(110)-oriented NbC surface [Fm-3m, No. 225] | ML-r²SCAN | isotropic surface stress f (tensile positive) 1.74 N/m
(001)-oriented AgBaTeF surface [P4/nmm, No. 129] | ML-r²SCAN | isotropic surface stress f (tensile positive) -0.90 N/m
HfRuP [Pnma], (101) surface | ML-r²SCAN | isotropic surface stress f (tensile positive) 1.40 N/m
(110)-oriented FeLaSi2 surface [Cmcm, No. 63] | ML-r²SCAN | isotropic surface stress f (tensile positive) 0.90 N/m